Formula & Functional & Remark & Electron barrier height [eV] \\
\hline
orthorhombic TiSi (210)/tetragonal Ba$_2$HfS$_4$ (001) & ML-r2SCAN+rVV10 with HSE06 band edges & this method failed a lab check & -0.57 \\
P63/m Ti3Se4(10-10) on Pnma Sb2Se3(100) & ML-r2SCAN+rVV10 with HSE06 band edges & this method failed a lab check & 0.30 \\
Cmcm Fe3Al2Si4(001) on Fddd Ag2SeO4(111) & ML-r2SCAN+rVV10 with HSE06 band edges & this method failed a lab check & 0.02 \\
P-62m TaN(11-20) on P-4m2 CdZnTe2(100) [zincblende (110)] & ML-r2SCAN+rVV10 with HSE06 band edges & this method failed a lab check & 1.26 \\
hexagonal Hf (10$\bar{1}$0)/cubic PbSe (100) & ML-r2SCAN+rVV10 with HSE06 band edges & this method failed a lab check & -0.03 \\
P63/mmc Re(0001) on Immm NaO(011) & ML-r2SCAN+rVV10 with HSE06 band edges & this method failed a lab check & 2.92 \\
fcc Pt (111)/rhombohedral InSe (0001) & ML-r2SCAN+rVV10 with HSE06 band edges & this method failed a lab check & 0.18 \\
tetragonal TaMoN (001)/tetragonal TmOI (001) & ML-r2SCAN+rVV10 with HSE06 band edges & this method failed a lab check; 4f levels left out & 0.30 \\
Imm2 Cu2GeTe3(101) on Pnna SnWO4(100), fit 2 & ML-r2SCAN+rVV10 with HSE06 band edges & this method failed a lab check & 0.22 \\
pyrite-type CuS$_2$ (110)/rhombohedral Al$_2$O$_3$ (01$\bar{1}$2), fit 2 & ML-r2SCAN+rVV10 with HSE06 band edges & this method failed a lab check & 5.10 \\
tetragonal Hf$_2$Si (001)/zircon-type HfSiO$_4$ (100) & ML-r2SCAN+rVV10 with HSE06 band edges & this method failed a lab check & 2.07 \\
orthorhombic Mo$_2$C (101)/ferroelectric orthorhombic HfO$_2$ (100) & ML-r2SCAN+rVV10 with HSE06 band edges & this method failed a lab check & 1.85 \\
tetragonal TiAl$_3$ (112)/cubic CdTe (110) & ML-r2SCAN+rVV10 with HSE06 band edges & this method failed a lab check & 0.07 \\
cubic TiC (100)/fluorite-type HgF$_2$ (110) & ML-r2SCAN+rVV10 with HSE06 band edges & this method failed a lab check & -0.16 \\
CrB-type TaB (001)/cubic La$_2$Hf$_2$O$_7$ (110) & ML-r2SCAN+rVV10 with HSE06 band edges & this method failed a lab check & 1.81 \\
fcc Pd (100)/cubic AlP (110) & ML-r2SCAN+rVV10 with HSE06 band edges & this method failed a lab check & 0.88 \\
fcc Al (100)/X$_1$-La$_2$SiO$_5$ (010) & ML-r2SCAN+rVV10 with HSE06 band edges & this method failed a lab check & 1.98 \\
Pm-3m ThTe(111) on I-42m Zr3GeO8(101) & ML-r2SCAN+rVV10 with HSE06 band edges & this method failed a lab check & 0.88 \\
Pm-3m LaZn(110) on I-4 ZnGa2Te4(100) & ML-r2SCAN+rVV10 with HSE06 band edges & this method failed a lab check & 0.70 \\
B$_{27}$-TiB (001)/cubic RbI (100), fit 3 & ML-r2SCAN+rVV10 with HSE06 band edges & this method failed a lab check & 0.65 \\
cubic FeCo (110)/cubic RbI (110) & ML-r2SCAN+rVV10 with HSE06 band edges & this method failed a lab check & 1.43 \\
orthorhombic ScGe$_2$ (010)/cubic AlP (110) & ML-r2SCAN+rVV10 with HSE06 band edges & this method failed a lab check & 0.71 \\
tetragonal NbP (001)/cubic CdS (110) & ML-r2SCAN+rVV10 with HSE06 band edges & this method failed a lab check & 0.17 \\
orthorhombic TiSi (001)/cubic MgSe (100) & ML-r2SCAN+rVV10 with HSE06 band edges & this method failed a lab check & 0.71 \\
tetragonal Ni$_3$P (100)/cubic CaS (100), fit 2 & ML-r2SCAN+rVV10 with HSE06 band edges & this method failed a lab check & 1.20 \\
kagome CoSn (10$\bar{1}$0)/rhombohedral RbDyO$_2$ (10$\bar{1}$4) & ML-r2SCAN+rVV10 with HSE06 band edges & this method failed a lab check; 4f levels left out & 2.01 \\
orthorhombic Hf$_3$AlN (001)/cubic LaAlO$_3$ (110) & ML-r2SCAN+rVV10 with HSE06 band edges & this method failed a lab check & 0.44 \\
tetragonal Fe$_2$B (001)/rhombohedral MoS$_2$ (0001) & ML-r2SCAN+rVV10 with HSE06 band edges & this method failed a lab check & 0.63 \\
cubic YPt$_3$ (110)/orthorhombic MoO$_3$ (100) & ML-r2SCAN+rVV10 with HSE06 band edges & this method failed a lab check & 0.21 \\
fcc Ag (110)/trigonal BaMg$_2$Sb$_2$ (0001) & ML-r2SCAN+rVV10 with HSE06 band edges & this method failed a lab check & 0.48 \\
Fm-3m Pt(110) on Ibam SiSe2(010) & ML-r2SCAN+rVV10 with HSE06 band edges & this method failed a lab check & 1.04 \\
I4/m Ti5Se4(100) on Fm-3m CaSe(100) & ML-r2SCAN+rVV10 with HSE06 band edges & this method failed a lab check & 0.98 \\